A fitted model's guesses for materials that may not exist.

We ran ML-r2SCAN meta-GGA on Cr and Al on each other's sites in Al2Cr4Si5 (#72) (charge: 0) and found that its antisite pair formation energy (nearby sites) is 1.54 eV. When Mn and W on each other's sites in YMnW (#129) (charge: 0) is calculated with ML-r2SCAN meta-GGA, the antisite pair formation energy (nearby sites) is 0.48 eV. We ran ML-r2SCAN meta-GGA on Ru and Ti on each other's sites in TiRu3 (#4) (charge: 0) and found that its antisite pair formation energy (nearby sites) is 0.03 eV. When Ir and Ni on each other's sites in TbNiIrAs2 (#129) (charge: 0) is calculated with ML-r2SCAN meta-GGA, the antisite pair formation energy (nearby sites) is 0.54 eV. We ran ML-r2SCAN+rVV10 on Ni and S on each other's sites in Ni3Hg2S2 (#166) (charge: 0) and found that its antisite pair formation energy (nearby sites) is 2.90 eV. We ran ML-r2SCAN+rVV10 on Ba and S on each other's sites in BaAg2TiS4 (#23) (charge: 0) and found that its antisite pair formation energy (nearby sites) is 5.64 eV. When Cs and Sr on each other's sites in CsSr2Nb3O10 (P4/mmm) (charge: 0) is calculated with ML-r2SCAN meta-GGA, the antisite pair formation energy (nearby sites) is 1.66 eV. When Y and Te on each other's sites in Y2ZnTe4 (#62) (charge: 0) is calculated with ML-r2SCAN+rVV10, the antisite pair formation energy (nearby sites) is 6.69 eV. When Mo and La on each other's sites in La6MoO12 (#148) (charge: 0) is calculated with ML-r2SCAN meta-GGA, the antisite pair formation energy (nearby sites) is 2.06 eV. We ran ML-r2SCAN meta-GGA on Al and In on each other's sites in InAlP2 (#115) (charge: 0) and found that its antisite pair formation energy (nearby sites) is -0.08 eV. We ran ML-r2SCAN meta-GGA on Fe and Ti on each other's sites in Fe2TiAl (#107) (charge: 0) and found that its antisite pair formation energy (nearby sites) is 0.62 eV. When S and Ga on each other's sites in InGaS3 (P1) (charge: 0) is calculated with ML-r2SCAN meta-GGA, the antisite pair formation energy (nearby sites) is 3.60 eV. We ran ML-r2SCAN meta-GGA on Te and C on each other's sites in Al2CTe (#122) (charge: 0) and found that its antisite pair formation energy (nearby sites) is 3.52 eV. We ran ML-r2SCAN meta-GGA on Cu and Al on each other's sites in Ba6Al5Cu7 (P-6m2) (charge: 0) and found that its antisite pair formation energy (nearby sites) is 0.14 eV. We ran ML-r2SCAN meta-GGA on Ru and Bi on each other's sites in BiGa2RuO8 (#65) (charge: 0) and found that its antisite pair formation energy (nearby sites) is -0.05 eV. When N and Na on each other's sites in C6H6N9Na3O3 (sodium tricyanomelaminate trihydrate) (#190) (charge: 0) is calculated with ML-r2SCAN meta-GGA, the antisite pair formation energy (nearby sites) is 4.31 eV. We ran ML-r2SCAN+U on Ni and Ru on each other's sites in 6H-Ba3NiRu2O9 (charge: 0) and found that its antisite pair formation energy (nearby sites) is 1.76 eV. When Sc and Sr on each other's sites in SrCuScS3 (#12) (charge: 0) is calculated with ML-r2SCAN+rVV10, the antisite pair formation energy (nearby sites) is 2.07 eV. We ran ML-r2SCAN meta-GGA on Sc and Pd on each other's sites in Sc5Pd2Al4 (#55) (charge: 0) and found that its antisite pair formation energy (nearby sites) is 1.75 eV. When Zr and O on each other's sites in Zr3O5(O2) (#14) (charge: 0) is calculated with ML-r2SCAN meta-GGA, the antisite pair formation energy (nearby sites) is 9.15 eV. When Al and Mo on each other's sites in Al3Cu7Te10Mo7 (#187) (charge: 0) is calculated with ML-r2SCAN meta-GGA, the antisite pair formation energy (nearby sites) is 2.06 eV. We ran ML-r2SCAN meta-GGA on Si and Th on each other's sites in ThFe4Si (#156) (charge: 0) and found that its antisite pair formation energy (nearby sites) is 2.52 eV. When Ga and Al on each other's sites in Zr3Al7Ga21N32 (#215) (charge: 0) is calculated with ML-r2SCAN meta-GGA, the antisite pair formation energy (nearby sites) is -0.33 eV. When Sb and Rb on each other's sites in Rb2SiSb2 (#72) (charge: 0) is calculated with ML-r2SCAN+rVV10, the antisite pair formation energy (nearby sites) is 2.82 eV.